Surrogate-model predictions

surrogate HSE06 run on CdTe, As-Sb pair (As_Te–Sb_Cd) finished: E_bind (positive if bound) for As_Te (q = -1) + Sb_Cd (q = +1) ⇌ (As_Te-Sb_Cd) (q = 0) = 0.65 eV
ML-predicted HSE06 run on GaN, Y-Cl pair (Y_Ga–Cl_i) finished: E_bind (positive if bound) for Y_Ga (q = 0) + Cl_i (q = -1) ⇌ (Y_Ga-Cl_i) (q = -1) = 0.58 eV
ML-HSE06 run on AlN, Fe-Ni pair (Fe_Al–Ni_i) finished: E_bind (positive if bound) for Fermi level at the conduction band minimum = 0.65 eV
estimated HSE06 run on ZnO, Ga-H pair (Ga_O–H_i) finished: E_bind (positive if bound) for Ga_O (q = -1) + H_i (q = +1) ⇌ (Ga_O-H_i) (q = 0) = 1.13 eV
ML-predicted HSE06 run on C-type Y2O3, Mo-Be pair (Mo_Y–Be_i) finished: E_bind (positive if bound) for Mo_Y (q = 0) + Be_i (q = +2) ⇌ (Mo_Y-Be_i) (q = +2) = 0.51 eV
ML-predicted HSE06 run on C (Fd-3m), substitutional B adjacent to substitutional vanadium (remark: shallow levels aren't counted) finished: transition level ε(0/-) measured from the VBM = 4.09 eV
ML-HSE06 run on InGaZnO4 (P2/m), Co-Zn pair (Co_i–Zn_i), an ordered alloy finished: E_bind (positive if bound) for Co_i (q = +1) + Zn_i (q = +2) ⇌ (Co_i-Zn_i) (q = +3) = -0.45 eV
ML-predicted HSE06 run on corundum Al2O3 (R-3c), O-vacancy-assisted migration of O-site Br, singly positive finished: migration barrier = 4.8 eV